Sc4SiS4 (No. 9)
functional: ML-r2SCAN+rVV10
remark: without LO-TO splitting
ω_max(Γ): 399 cm^-1

LuCaGeH2O6 (No. 14)
functional: ML-r²SCAN
remark: without LO-TO splitting
ω_max(Γ): 3616 cm^-1

P2Ti2O9 (No. 9)
functional: ML-r²SCAN
remark: without LO-TO splitting
ω_max(Γ): 1211 cm^-1

SnSrNa2Se4 (No. 121)
functional: ML-r²SCAN
remark: without LO-TO splitting
ω_max(Γ): 236 cm^-1

AgScO2 (R-3m)
functional: ML-r²SCAN
remark: without LO-TO splitting
ω_max(Γ): 638 cm^-1

Ni2Ti2SiSb (No. 122)
functional: ML-r²SCAN
remark: without LO-TO splitting
ω_max(Γ): 355 cm^-1

CaScRuO6 (P-31c)
functional: ML-r²SCAN
remark: without LO-TO splitting
ω_max(Γ): 713 cm^-1

Ni6MnSiS8 (F-43m)
functional: ML-r²SCAN
remark: without LO-TO splitting
ω_max(Γ): 469 cm^-1

AcPbO2I (No. 11)
functional: ML-r²SCAN
remark: without LO-TO splitting
ω_max(Γ): 490 cm^-1

Ca2Zn(BO3)2 (C2/m)
functional: ML-PBEsol+U
remark: without LO-TO splitting
ω_max(Γ): 1257 cm^-1

calcite-type CoCO3
functional: ML-r2SCAN+U
remark: without LO-TO splitting
ω_max(Γ): 1439 cm^-1

MgAl2Te4 (I-4)
functional: ML-r2SCAN+rVV10
remark: without LO-TO splitting
ω_max(Γ): 335 cm^-1

ordered Na1.5Li0.5Te (No. 82)
functional: ML-r²SCAN
remark: without LO-TO splitting
ω_max(Γ): 281 cm^-1

KNaNbTlS4 (Fmm2)
functional: ML-r2SCAN+rVV10
remark: without LO-TO splitting
ω_max(Γ): 441 cm^-1

AgSi (No. 62)
functional: ML-r²SCAN
remark: without LO-TO splitting
ω_max(Γ): 417 cm^-1

PuRb2O2Cl4 (No. 12)
functional: ML-r2SCAN+rVV10
remark: without LO-TO splitting
ω_max(Γ): 1007 cm^-1

NeSr3Si2P2Se4 (No. 9)
functional: ML-r²SCAN
remark: without LO-TO splitting
ω_max(Γ): 562 cm^-1

LiSb2TeO3 (No. 166)
functional: ML-r2SCAN+rVV10
remark: without LO-TO splitting
ω_max(Γ): 651 cm^-1

AsTaSe (No. 31)
functional: ML-r²SCAN
remark: without LO-TO splitting
ω_max(Γ): 269 cm^-1

WTl2O6 (No. 19)
functional: ML-r²SCAN
remark: without LO-TO splitting
ω_max(Γ): 836 cm^-1

Ra4LaRu3O12 (C2/m)
functional: ML-r²SCAN
remark: without LO-TO splitting
ω_max(Γ): 759 cm^-1

Lu20Ge9IrRh3C3 (No. 193)
functional: ML-r²SCAN
remark: without LO-TO splitting
ω_max(Γ): 483 cm^-1

TiNd2O5 (No. 63)
functional: ML-r²SCAN
remark: without LO-TO splitting
ω_max(Γ): 754 cm^-1

KBa2Be2Sb3 (P-3m1)
functional: ML-r2SCAN+rVV10
remark: without LO-TO splitting
ω_max(Γ): 543 cm^-1